Estimated by a model fitted to DFT

| Crystal | Symmetry | Case | Functional | Result |
|---|---|---|---|---|
| AlN | P63mc | migration of interstitial bismuth, wurtzite, charge +1 | ML-predicted HSE06 | diffusion barrier 1.32 eV |
| diamond | - | -1 state of Al_C–V_C pair | ML-estimated HSE06 | migration barrier 8.24 eV |
| rutile TiO2 | - | Mo in interstitial configuration [+3] | surrogate r2SCAN | activation energy for migration 1.72 eV |
| Si2N2O | Cmc21 | interstitial Se diffusion, orthorhombic, charge 0 | ML-estimated r2SCAN | migration energy 0.65 eV |
| LaAlO3 | R-3c | interstitial Ga diffusion, rhombohedral, charge +3 | surrogate r2SCAN | energy barrier for diffusion (excluding formation) 0.99 eV |
| InP | - | interstitial vanadium diffusion, +5 charge state | ML-predicted HSE06 | migration barrier 2.33 eV |
| ZnTe | F-43m | Al migration by the interstitial mechanism, zinc-blende, charge +3 | estimated r2SCAN | activation energy for migration 0.91 eV |
| GaN | P63mc | S(i) carrying total charge -2, wurtzite | ML-estimated HSE06 | diffusion barrier 1.35 eV |
| bixbyite Sc2O3 | - | vacancy-mediated Na_Sc (V_Sc partner) with charge -5 | ML-predicted r2SCAN | migration enthalpy 2.34 eV |
| Al2O3 | R-3c | Zn migration by the interstitial mechanism, corundum, charge 0 | estimated HSE06 | long-range migration barrier 1.45 eV |
| 4H-SiC | - | W_Si-V_Si pair carrying total charge 0 | ML-estimated r2SCAN | hopping barrier for long-range diffusion 4.98 eV |
| BN | F-43m | aluminum migration by the interstitial mechanism, zinc-blende, charge -1 | ML-predicted r2SCAN | kinetic barrier to long-range diffusion 2.69 eV |
| ZrO2 | P42/nmc | -1 state of As(O) diffusing via V(O), tetragonal | estimated HSE06 | migration barrier 3.06 eV |
| bulk 2H-WSe2 | - | Pd on interstitial sites with charge +1 | surrogate r2SCAN | migration barrier 0.82 eV |
| BAs | F-43m | Li hopping via vacancies, zinc-blende, on B's site, paired with a vacancy of B, charge -3 | estimated HSE06 | migration barrier 3.77 eV |
| CaF2 | Fm-3m | migration of interstitial niobium, fluorite-type, charge +3 | ML-estimated r2SCAN | rate-limiting migration barrier 2.31 eV |
| litharge-type SnO | - | interstitial As atoms, q = -1 | ML-predicted HSE06 | kinetic barrier to long-range diffusion 0.93 eV |
| GaSb | F-43m | F migration by the interstitial mechanism, zinc-blende, charge -1 | ML-r2SCAN | kinetic barrier to long-range diffusion 0.93 eV |
| zinc-blende CdTe | - | Nb(Cd) diffusing via V(Cd) carrying total charge +1 | ML-r2SCAN | migration barrier 1.73 eV |
| ZnS | - | As on interstitial sites in the +1 charge state, zinc-blende | ML-estimated r2SCAN | rate-limiting migration barrier 0.76 eV |
| HfO2 | P21/c | -1 state of the Re_Hf-V_Hf pair, monoclinic | ML-predicted HSE06 | migration barrier 3.86 eV |
| α-quartz SiO2 | - | +2 state of interstitial Cu atoms | surrogate r2SCAN | migration enthalpy 0.14 eV |
| SnO2 | P42/mnm | W migration by the interstitial mechanism, rutile, charge +1 | ML-r2SCAN | migration barrier 1.2 eV |
| Ag | Fm-3m | Zr(Ag) diffusing via V(Ag), fcc | ML-r2SCAN | migration barrier 0.74 eV |